ML estimates for possibly hypothetical materials (not simulated directly)

Calculations on the Ag (110)/Bi<sub>2</sub>O<sub>2</sub>Se (112) interface with ML-r²SCAN+rVV10 with HSE06 band edges (remark: this method failed a lab check) yield an electron barrier of -0.45 eV.

With ML-r²SCAN+rVV10, we obtain for melt-quenched amorphous In<sub>28</sub>Ge<sub>21</sub>P<sub>10</sub>Se<sub>41</sub> (at.%) (remark: a learned potential made the glass) a density of 5.27 g/cm³.

Calculations on the β-In<sub>0.5</sub>Ga<sub>1.5</sub>O<sub>3</sub>/β-Al<sub>0.25</sub>In<sub>0.25</sub>Ga<sub>1.5</sub>O<sub>3</sub> interface, (001) orientation, at the in-plane lattice constant of β-Al<sub>0.75</sub>In<sub>0.25</sub>GaO<sub>3</sub> with an ML model of a dielectric-dependent hybrid + SOC (remark: this method failed a lab check) yield an electron barrier from the first layer into the second of 0.35 eV.

Calculations on the CoSnTe<sub>4</sub> bilayer with ML-r²SCAN+rVV10 (remark: this method failed a lab check) yield a work of separation of 0.504 J/m².

With ML-DFT (r2SCAN), we obtain for Ag3Mn2F8 (space group C2/m) a mean electron effective mass of 0.75 electron masses.

Calculations on a ZrNi<sub>2</sub>Si<sub>2</sub> contact on AlGaN<sub>2</sub> (000-1) with ML-DFT (r2SCAN) yield an interface energy of 0.47 J/m².

With ML-r²SCAN+rVV10 with HSE06 band edges, we obtain for a N atom occupying an O lattice site (NO) in LaPO<sub>4</sub> (space group I4<sub>1</sub>/acd, #142) (in the growth that favours it most) (remark: further charges may be stable) a formation energy with Fermi level in mid gap of 1.10 eV.

Calculations on Al3NiPdRuRh6 (space group P4/mmm) with ML-DFT (r2SCAN) yield a mean linear thermal expansion at 300 K of 9.3 ppm/K.